Q: What does ML-r2SCAN meta-GGA give for Al15Ge16VO48 [P312]?
A: The static dielectric constant is 8.3.

Task: estimate the ML-r2SCAN+rVV10 result for the (10-10) face of RbSnAs [P63mc].
Answer: surface energy 0.52 J/m2

Q: What does ML-r2SCAN meta-GGA give for a neutral S vacancy in Sr2CS2Cl [Pnma] (S-rich)?
A: The formation energy is 2.94 eV.

Q: What does ML-r2SCAN+rVV10 give for Zr4HgH31C12Br2N23 [P3m1]?
A: The mean electron effective mass is 7.8 m_e.